Learned estimates of DFT results (not calculations)

Compound & Space group & System & Functional & Remark & Result \\
\hline
La2Ir2S7 & Fd-3m & - & ML-r²SCAN & - & ΔEf -1.29 eV atom⁻¹ \\
crystalline WYN2/amorphous ZrO2 & - & - & ML-r²SCAN & a learned potential made the glass; this method failed a lab check & effective work function (EWF) 3.63 eV \\
R-3m PtCoO2(0001) on R-3m Ba3As2O8(0001) & - & - & ML-r²SCAN+rVV10 with HSE06 band edges & this method failed a lab check & electron Schottky barrier 1.25 eV \\
Ca12Cu6In & Im-3 & - & ML-r²SCAN & - & ΔEf -0.11 eV atom⁻¹ \\
Hf5S4(110) surface & I4/m & - & an ML model of the study of adsorption in HSE06+D4 (starting from r²SCAN's structures) & - & ΔE_H* (HSE06+D4) -0.52 eV \\
Hf2Ir5AlB2 & P4/mbm & - & ML-r²SCAN & - & shear modulus G 135 GPa \\
LaB3C(001) surface & I4/mmm & - & ML-r²SCAN & - & workfunction 2.49 eV \\
GaInP2 & P-4m2 & neutral V_Ga defect, Ga-rich & ML-r²SCAN & - & formation enthalpy 4.59 eV \\
Li2EuSiO4 & P3121 & - & ML-HSE & - & electronic contribution to the dielectric constant 3.05 \\
amorphous Fe0.72Al0.14Co0.08Si0.06 & - & - & ML-r²SCAN & a learned potential made the glass; the modulus is about 15% above a fully relaxed glass's & tensile modulus 147 GPa \\
ML HfSe2 on a WSi2 (110) electrode & - & - & ML-r²SCAN+rVV10 & - & unrelaxed separation energy per unit area 0.77 J/m² \\
Ni15CuTa15ThO48 & P1 & - & ML-GW (G₀W₀@HSE06) & - & predicted energy band gap 1.48 eV \\
indium(III) fluoride (InF3) & Pnma & - & ML-r²SCAN & - & κL (avg., isotopically pure, 300 K, r2SCAN-BTE) 4.4 W/(m K) \\
Ba7MgIr8F48 & P1 & - & ML-r²SCAN & - & effective mass of electrons 35 m0 \\
SrBi12Tb10ZrO36 & P1 & - & ML-r²SCAN & - & bulk modulus B 74 GPa \\
NbTl3Fe8S14 & P-1 & - & ML-r²SCAN+rVV10 & - & bulk modulus B 28.5 GPa \\
amorphous silicon lanthanum oxynitride (La/(Si+La) = 0.31, N/(N+O) = 0.09) & - & - & ML-r²SCAN & a learned potential made the glass & predicted Eg including tail states 3.86 eV \\
C3H10N2O5(010) surface & P2/c & from the bulk band edges & ML-HSE & - & ionisation energy 7.14 eV \\
Tl2O (0001) contacted by As (0001) & - & - & ML-r²SCAN+rVV10 with HSE06 band edges & this method failed a lab check & electron Schottky barrier -0.01 eV \\
silicon carbide (SiC) & R3m & Al_C defect & ML-r²SCAN with HSE06 band edges & further charges may be stable & acceptor ionization energy (0/-) 2.16 eV \\
Be4Ge5S14 & Pbca & - & ML-r²SCAN+rVV10 & - & κL (avg., isotopically pure, 300 K, r2SCAN-BTE) 3.8 W/(m K) \\
Al0.6875Ga0.3125As0.5Sb0.5–HgxCd1−xS (x = 0.5625) heterointerface on a (001) InP substrate & - & - & ML-HSE06 with spin–orbit coupling & this method failed a lab check & electron barrier from Al0.6875Ga0.3125As0.5Sb0.5 into Hg0.5625Cd0.4375S -1.44 eV \\
Mg9ZrSc9Fe3Pt6 & P4/mmm & - & ML-r²SCAN & - & predicted energy band gap 0.00 eV \\
Cr2WO6 & P42/mnm & - & ML-HSE & - & electronic contribution to the dielectric constant 5.61 \\
CuGaS2 (101) on RbH (100) & - & - & ML-r²SCAN+rVV10 with HSE06 band edges & - & hole barrier from CuGaS2 into RbH -0.22 eV \\
Sc2Mg3Al3 & Pm & - & ML-r²SCAN & - & ħω_p 3.83 eV \\
amorphous Pt84Co16 oxynitride with 54% N & - & - & ML-r²SCAN with HSE06's shift & a learned potential made the glass; this method failed a lab check & predicted E_Tauc 2.65 eV \\
β-tungsten & - & Cr as a dilute alloying solute & ML-r²SCAN & - & solution energy E_sol (elemental solute reference) 0.40 eV \\
NiZrF6 & R-3 & for T = 300 K & ML-r²SCAN+U & - & lattice thermal conductivity without isotope scattering 3.7 W/(m K) \\
Li3Cr2FeSiO8 & C2/m & - & ML-r²SCAN & without LO-TO splitting & highest-frequency Γ mode without LO–TO splitting 785 cm⁻¹ \\
copper monoselenide (CuSe) & P63mc & - & ML-r²SCAN+rVV10 & - & predicted energy band gap 0.00 eV \\
Sr2SiSb4 & I-42d & - & ML-r²SCAN, quasi-harmonic to first order & - & αV/3 at 300 K (r2SCAN) 17.2 10⁻⁶/K \\